Machine-learning estimates, not calculations

## sapphire (Al2O3), Cl_O–Be_Al
ML-HSE results
complex binding energy (Fermi energy at mid-gap, energy released on pairing): 1.54 eV

## ferroelectric orthorhombic HfO2, Y_Hf–Lu_Hf
ML-HSE results
complex binding energy ((Lu_Hf–Y_Hf)⁰ from Lu_Hf⁰ + Y_Hf⁰, energy released on pairing): 0.72 eV

## monoclinic ZrO2 in P21/c, Be on Zr's site next to Ga on Zr's site
ML-predicted HSE results
complex binding energy ((Be_Zr–Ga_Zr)⁰ from Be_Zr⁺ + Ga_Zr⁻, energy released on pairing): 1.2 eV

## beta-Ga2O3, Mo_Ga–La_Ga
ML-HSE results
complex binding energy (Fermi energy at the conduction band edge, energy released on pairing): 0.09 eV